Estimated by a model fitted to DFT

At the surrogate r2SCAN+rVV10 level, cubic Mo<sub>3</sub>Si(110) deposited on hexagonal Mg(0001) shows a work of separation W<sub>sep</sub> of 2.57 J/m².
According to surrogate r2SCAN+rVV10, tetragonal Zr<sub>3</sub>Si(110) deposited on cubic MgAu(110) has a work of separation W<sub>sep</sub> of 2.8 J/m².
At the surrogate r2SCAN+rVV10 level, hexagonal AuSn(10-10) deposited on hexagonal NbN(10-10) shows a work of separation W<sub>sep</sub> of 1.04 J/m².
At the surrogate r2SCAN+rVV10 level, rhombohedral Bi<sub>3</sub>Se<sub>4</sub>(0001) deposited on tetragonal Ag<sub>2</sub>ZnSnS<sub>4</sub>(001) (remark: this method failed a lab check: work of separation) shows a work of separation W<sub>sep</sub> of 0.35 J/m².
According to surrogate r2SCAN+rVV10, Os(0001)/KMgF<sub>3</sub>(110) (cubic perovskite type) (remark: this method failed a lab check: a work of adhesion's change between two substrates) has a work of separation W<sub>sep</sub> of 0.56 J/m².
At the surrogate r2SCAN+rVV10 level, Co(0001)/C(111) (diamond structure) (remark: this method failed its lab check) shows a work of separation W<sub>sep</sub> of 2.39 J/m².
According to surrogate r2SCAN+rVV10, Ag(001)/Na<sub>2</sub>O(110) (antifluorite type) (remark: this method failed a lab check: a work of adhesion's change between two substrates) has a work of separation W<sub>sep</sub> of 0.95 J/m².
At the surrogate r2SCAN+rVV10 level, Fm-3m Ag(111) on I4/mcm Ta5Ge3(101) shows a work of separation W<sub>sep</sub> of 2.41 J/m².
According to surrogate r2SCAN+rVV10, Im-3m Mo(111) on P42/mnm V8N(100) has a work of separation W<sub>sep</sub> of 5.13 J/m².
According to surrogate r2SCAN+rVV10, tetragonal Gd<sub>2</sub>BiO<sub>2</sub>(001) deposited on cubic Ca<sub>3</sub>PN(110) (remark: this method failed a lab check: work of separation) has a work of separation W<sub>sep</sub> of 1.63 J/m².
At the surrogate r2SCAN+rVV10 level, cubic Si(100) deposited on tetragonal Ga<sub>2</sub>AsP(001) [zincblende (100)] shows a work of separation W<sub>sep</sub> of 1.8 J/m².
According to surrogate r2SCAN+rVV10, cubic V<sub>3</sub>Sb(110) deposited on tetragonal VNi<sub>3</sub>(112) has a work of separation W<sub>sep</sub> of 4.86 J/m².